Machine-learning estimates, not calculations

bixbyite Y2O3, B on interstitial sites [+1] by ML-HSE06 -> migration barrier 1.49 eV
diamond, interstitial Cu atom with charge -1 by ML-r2SCAN -> migration enthalpy 1.51 eV
HfSiO4 [I41/amd], Bi migration by the interstitial mechanism, zircon-type, charge +1 by ML-estimated HSE06 -> migration barrier 0.39 eV
SiO2, +1 state of Re atom at an interstitial site, α-quartz by estimated r2SCAN -> migration barrier 1.31 eV
SrTiO3, +2 state of diffusing Ni interstitials, tetragonal by estimated r2SCAN -> migration enthalpy 1.42 eV
Al2O3 [R-3c], diffusing W interstitials in the +6 charge state, corundum by surrogate r2SCAN -> migration barrier 4.93 eV
LaAlO3, mobile interstitial S in the 0 charge state, rhombohedral by ML-predicted HSE06 -> migration barrier 1.33 eV
GeO2 [P3121], diffusing P interstitials carrying total charge +3, α-quartz by estimated r2SCAN -> hopping barrier for long-range diffusion 1.43 eV